Surrogate-model predictions

ML-predicted r2SCAN+rVV10 run on Pnna SnWO4(010) on R-3m RbTbS2(10-14) finished: work of separation = 0.33 J/m^2
ML-predicted r2SCAN+rVV10 run on Fm-3m Co(111) on Pnma PtSi(101) finished: work of separation = 3.6 J/m^2
ML-predicted r2SCAN+rVV10 run on Cmcm HfSi2(010) on I4/mcm Ta2B(101) finished: work of separation = 4.75 J/m^2
ML-predicted r2SCAN+rVV10 run on Fm-3m HoTe(100) on Pm-3m NdHg(110) finished: work of separation = 1.33 J/m^2
ML-predicted r2SCAN+rVV10 run on P63/mmc Dy(10-10) on I4/mmm TiAl3(112) finished: work of separation = 2.39 J/m^2
ML-predicted r2SCAN+rVV10 run on rhombohedral Sb2Te3 (0001) with an α-Ga (001) overlayer (remark: this method failed a lab check: work of separation) finished: work of separation = 0.6 J/m^2
ML-predicted r2SCAN+rVV10 run on Au (001) in contact with SrO (001) (remark: this method failed a lab check: a work of adhesion's change between two substrates) finished: work of separation = 0.92 J/m^2
ML-predicted r2SCAN+rVV10 run on tetragonal Na2HgO2 (110) with a cubic CuBr (110) overlayer finished: work of separation = 0.38 J/m^2